# Learned estimates of DFT results for materials that may not exist (not calculations)

Formula & Space group & Theory & Result \\
\hline
hexagonal CaCo₃Cu₂ & P6/mmm, hexagonal & ML-r²SCAN & bulk elastic modulus 116 GPa \\
tetragonal Sr₂AlRhO₆ & P4/mmm, tetragonal & ML-HSE & estimated E_gap 0.00 eV \\